Estimates, from a fitted model

For each compound: ML-estimated Debye temperature [kelvin]; ML-estimated average atomic volume [Å³]
Bi0.25Al0.75ClO | 305 18.0
B3Rh | 685 8.4
EuOs2B2 (europium osmium boride) | 311 14.8
LaGaSi (lanthanum gallium silicide) [I4_1md] | 420 22
CsS2 (cesium sulfide) | 132 34
SbTe2Pd2 | 177 23
YRh2B2C | 388 12.2
CeCu2Sb2 (cerium copper antimonide) | 234 22
As5In3MnSn | 216 25
Ba0.85Ir4As11.8Bi0.2 | 302 19.1
Ni2Ti3Ge (nickel titanium germanide) [P4_132] | 431 14.3
LaCd4Sb12 (lanthanum cadmium antimonide) | 188 29
CeCo2Si3Se3S3 | 279 20
Yb-Al-Sn compound Yb4Al23Sn6 | 294 21
CeNi0.8Sb1.6P0.4 | 260 23
Sm3Cr(SeO)3 | 284 18.3
YbCrAs2Ru | 254 17.5
RuGaO4 (ruthenium gallium oxide) | 569 10.4
Hf9NbAl2V8 | 234 18.2
PtGe4 (platinum germanide) | 304 17.8
CaCuGa | 300 20
Fe0.9Ni0.1 | 421 11.9
Be-Ba compound Be13Ba | 833 11.0
CaMn5As4 (calcium manganese arsenide) | 286 18.6
CaGaO (calcium gallium oxide) | 380 16.9
Ba-Cd-Pt compound BaCdPt [P-6m2] | 163 27
Mg2Eu2Sb3 (magnesium europium antimonide) | 215 30
CoSb0.1As0.9 | 392 13.8
TaTe4W | 151 26
Ca-Rh-In compound CaRhIn4 [Pmma] | 241 23
La-Ni-Cu-In compound La2Ni1.6Cu0.4In | 227 23
Sr-Rb-Bi compound SrRbBi | 146 44